Estimates for ideal, clean interfaces

formula  functional  work of interfacial separation [J/m^2]
Fd-3m YRh2(111) on Cmce Ga(100)  ML-predicted r2SCAN+rVV10  3.19